Approximate values: calculated results with some random noise added.

Here the binding energy (energy released on pairing) for neutral pair from neutral constituents for interstitial N next to interstitial N in diamond cubic Si (Fd-3m) is given by approximate HSE06 as about 3.95 eV.
With approximate HSE06, the binding energy (energy released on pairing) for neutral pair from neutral constituents for the Nb-Sr pair (Nb(Zr)–Sr(Zr)) in baddeleyite (zirconium oxide) (remark: the host may rearrange around Sr_Zr(0)) is 2.9 eV.
Entry for Sb on Ge's site next to interstitial F in diamond-cubic Ge (Fd-3m): approximate HSE06 binding energy (energy released on pairing) for neutral pair from neutral constituents = about 1.26 eV.
With exchange and correlation described by approximate HSE06, the binding energy (energy released on pairing) for neutral pair from neutral constituents for the Li-H pair (Li(Mg)–Hᵢ) in B1 magnesia is 6.5 eV.
The table lists the approximate HSE06 binding energy (energy released on pairing) for neutral pair from neutral constituents for the Si-vacancy pair (Si(Ga)–V(O)) in indium gallium zinc oxide (P2/m, an ordered alloy) as about 0.6 eV.
Within approximate HSE06, the binding energy (energy released on pairing) for neutral pair from neutral constituents for the Ga-Ga pair (Ga(Mg)–Ga(Mg)) in rock-salt magnesia comes to about 0.6 eV.
The predicted binding energy (energy released on pairing) for neutral pair from neutral constituents for O on C's site next to a vacancy of Si in 3C-SiC (F-43m) (remark: v_Si can rearrange into a lower defect), using approximate HSE06, is about 5.33 eV.
Within the approximate HSE06 approximation, the binding energy (energy released on pairing) for neutral pair from neutral constituents for the Li-P pair (Li(Ga)–P(N)) in wurtzite gallium(III) nitride (P6₃mc) (remark: Li_Ga–P_N can rearrange into a lower defect) takes the value 1.3 eV.
